Calculated results with some random noise added

LaAlO3 in R-3c, Mo_int carrying total charge +2, rhombohedral, unpaired electrons: 4
functional: approximate r2SCAN
remark: If the spin changes on the way, to 2 unpaired electrons, the barrier in r2SCAN could be as low as 0.89 eV; If the spin changes on the way, to 2 unpaired electrons, the barrier in HSE06 could be as low as 0.89 eV; If the spin changes on the way, to 0 unpaired electrons, the barrier in r2SCAN in the smaller cell could be as low as 1.03 eV; In r2SCAN, in the smaller cell, this record's own spin lies at only 1.24 eV at the highest saddle of the path with 0 unpaired electrons
hopping barrier for long-range diffusion (in all three dimensions): 1.93 eV

monoclinic HfO2, complex of one Y atom in place of a host Hf atom and the Ba-on-Hf substitution at nearest-neighbour separation
functional: approximate HSE06
remark: the host may rearrange around Ba_Hf–Y_Hf(+2); Ba_Hf–Y_Hf(0) has rearranged away from the named sites; the host may rearrange around Ba_Hf–Y_Hf(0)
E(+2/0) − E_VBM: 0.58 eV